Rough figures, taken from calculations and perturbed at random

Q: What does approximate DFT-HSE06 give for a niobium substitutional on hafnium complexed with an yttrium substitutional on hafnium in monoclinic HfO2?
A: The (−1/−2) thermodynamic transition level above the valence band edge is 4.96 eV.